Approximate values from a learned model for known or invented materials:

Calculations on trigonal AgSbSO6 [#163] with ML-DFT (r2SCAN) yield a static dielectric constant of 9.

With ML-DFT (r2SCAN), we obtain for trigonal PZrSbO6 [#163] a static dielectric constant of 41.